Machine-learning estimates, not calculations

* alpha-Al2O3 [R-3c], complex of the P-on-Al substitution and Fe at an interstitial site at nearest-neighbour separation: ML-HSE06 neutral-state association energy 1.54 eV
* C [Fd-3m], Al_C-Cu_i pair: ML-estimated HSE06 (remark: shallow levels aren't counted) CBM-referenced depth of ε(-1/-2) 0.21 eV
* monoclinic HfO2 [P21/c], interstitial K atom paired with a single Be atom replacing Hf at nearest-neighbour distance: estimated HSE06 (remark: shallow levels aren't counted) thermodynamic +2/+1 level above the valence band 0.42 eV
* Hf0.5Zr0.5O2 in hafnia's polar orthorhombic form, with Hf and Zr in alternate (001) planes, F on O's site next to S on O's site: ML-estimated HSE06 complex binding energy for total charge +5 -0.37 eV
* La2O3, C in interstitial configuration carrying total charge +2, hexagonal: surrogate HSE06 migration barrier 1.62 eV
* β-Ga2O3, V_O defect and K on the Ga sublattice side by side: ML-predicted HSE06 (remark: shallow levels aren't counted) ε(0/-2) − E_V 3.8 eV
* germanium, Ag substituting for Ge next to N replacing a Ge atom: ML-estimated HSE06 (remark: shallow levels aren't counted) thermodynamic 0/-1 level above the valence band 0.31 eV
* Cu2O [Pn-3m], Hf_Cu-H_i complex: ML-predicted HSE06 binding energy at E_F = the valence band's top -0.38 eV
* diamond cubic Si, phosphorus replacing a silicon atom next to interstitial lithium: ML-predicted HSE06 binding energy with pair and constituents neutral -0.01 eV
* rutile (TiO2), complex of one Li atom in place of a host Ti atom and one Si atom in place of a host O atom at nearest-neighbour separation: ML-estimated HSE06 association energy for Li_Ti(-3) + Si_O(0) → Li_Ti–Si_O(-3) 0.35 eV
* monoclinic ZrO2, diffusing Sb interstitials with charge +3: surrogate r2SCAN migration barrier 2.22 eV
* CaF2 [Fm-3m], mobile interstitial Au with charge +1, fluorite-type: ML-r2SCAN energy barrier for diffusion (excluding formation) 1.27 eV
* wurtzite GaN, Cu interstitial beside As in place of one N atom: ML-HSE06 association energy for As_N(0) + Cu_i(+2) → As_N–Cu_i(+2) 0.38 eV
* wurtzite ZnO, vacancy on the Zn sublattice adjacent to one Ge atom in place of a host Zn atom: estimated HSE06 (remark: shallow levels aren't counted) transition level above valence band (+1/0) 0.44 eV
* 3C-SiC, Al_C-Pd_C pair: surrogate HSE06 (remark: shallow levels aren't counted) distance of the -1/-2 level below the conduction band 0.13 eV
* quartz (SiO2) [P3221], complex of P in place of one Si atom and an Y atom occupying a Si site: ML-HSE06 binding energy associated with P_Si(+1) + Y_Si(+1) → P_Si–Y_Si(+2) 0.11 eV
* cubic Y2O3, Ba on Y's site next to interstitial Ni: ML-predicted HSE06 (remark: shallow levels aren't counted) transition level above valence band (+1/0) 2.2 eV
* rock-salt MgO, Sn interstitial carrying total charge 0: ML-predicted r2SCAN diffusion barrier 0.66 eV
* Ir [Fm-3m], migration of interstitial He, fcc: surrogate r2SCAN long-range migration barrier 0.48 eV
* BeO [P63mc], migration of interstitial sulfur, wurtzite, charge -2: ML-HSE06 kinetic barrier to long-range diffusion 1.24 eV
* rock-salt TiN, P_N with a neighbouring V_N: surrogate r2SCAN migration energy 4.05 eV
* SiGe, ordered as zinc blende (the real alloy is random), extra C atom between lattice sites next to O occupying one Si site: estimated HSE06 Fermi-level-dependent binding energy at mid-gap 2.38 eV
* zinc-blende GaAs, Mn at a site normally held by Ga with Sn substituting for Ga as its nearest neighbour: estimated HSE06 fixed-charge binding energy (q = +1) 0.1 eV
* InGaZnO4 [P2/m], P atom occupying an In site beside Hf replacing an In atom, an ordered alloy: estimated HSE06 complex binding energy with E_F at mid-gap -0.17 eV
* tetragonal GeO2, Co_i defect and S substituting for O on neighbouring sites: estimated HSE06 (remark: shallow levels aren't counted) ε(+5/+3) − E_V 0.15 eV
* cubic Sc2O3 [Ia-3], 1NN complex of Zr at a site normally held by Sc with Fe at a site normally held by Sc: surrogate HSE06 (remark: shallow levels aren't counted) position of the +1/0 level above the VBM 2.93 eV
* wurtzite AlN [P63mc], single Lu atom replacing Al paired with a single Na atom replacing Al at nearest-neighbour distance: estimated HSE06 energy released by the reaction Lu_Al(0) + Na_Al(-2) → Lu_Al–Na_Al(-2) 0.05 eV
* LiTaO3 [R3c], Mn atom at an interstitial site in charge state +3, rhombohedral: estimated r2SCAN migration barrier 1.76 eV
* tetragonal rutile SnO2, nearest-neighbour pair of the Si-on-Sn substitution and Y on the Sn sublattice: surrogate HSE06 binding energy (Fermi level at mid-gap) 0.36 eV
* zircon-type HfSiO4 [I4_1/amd], interstitial vanadium diffusion, 3+ charge state: surrogate r²SCAN migration barrier 0.69 eV
* Si2N2O [Cmc21], Ag on Si's site next to Zr on Si's site: ML-HSE06 (remark: shallow levels aren't counted) thermodynamic -2/-3 level above the valence band 3.53 eV
* ZrSiO4 [I41/amd], interstitial S atoms with charge -2, zircon-type: estimated HSE06 long-range migration barrier 0.34 eV